Estimated by a model fitted to DFT

ML-HSE06 gives the Ni_i defect and Si substituting for O side by side in monoclinic HfO2 (remark: shallow levels aren't counted) a (+1/0) level measured from the valence band maximum of 3.01 eV.